NaSr5GdMg5O12 (P21/m, monoclinic) by ML-HSE06 → estimated bandgap 4.63 eV